# Predictions of a model fitted to DFT for materials that may not exist (not first-principles results)

Calculations on Mg2RhPtO6 [R3, no. 146] with ML-r2SCAN+U yield an elastic constant C11 of 317 GPa.
With ML-r2SCAN, we obtain for Sc2NbAlC [P4/mmm, no. 123] an elastic constant C11 of 286 GPa.
With ML-r2SCAN, we obtain for CrFe3Ir12 [P-421m, no. 113] an elastic constant C11 of 474 GPa.
Calculations on CsSbSe2 [P21/c] with ML-r2SCAN+rVV10 yield an elastic constant C11 of 29 GPa.